At the ML-r²SCAN + SOC level, Y2Mg3ONSe3Br in P21/m shows a spin splitting of the conduction band of 0.0 meV. According to ML-r²SCAN + SOC, Na5Al3F14 in P4/mnc has a spin splitting of the conduction band of 0.0 meV. At the ML-r²SCAN + SOC level, La2BiI3 in C2/m shows a spin splitting of the conduction band of 0.0 meV. At the ML-r²SCAN + SOC level, SrB2O4 in Ama2 shows a spin splitting of the conduction band of 0.0 meV.